BiCF2 (P-1, #2) by ML-HSE06+D3 => estimated band gap 2.40 eV
Na2HgSnTe4 (I-4) by ML-HSEsol => estimated band gap 1.58 eV
Mg3GeO (Pnma, #62) by ML-GW (G0W0@r2SCAN) => estimated band gap 1.02 eV
Ge3TeO8 (P2/c) by ML-HSE06 => estimated band gap 3.80 eV
BeYRbO3 (R3, #146) by ML-HSE06 => estimated band gap 5.29 eV
CoH22C26N8O4 (P-1, #2) by ML-HSE06 => estimated band gap 3.55 eV
MgSr3Ge2O8 (P-3m1, #164) by ML-HSE06 => estimated band gap 5.63 eV
GaNaSeF6 (P312, #149) by ML-HSE06 => estimated band gap 5.02 eV